trigonal HgTeF6 (10-12) surface (P-31c), from the bulk band edges by ML-HSE06 hybrid DFT → ionization potential 7.73 eV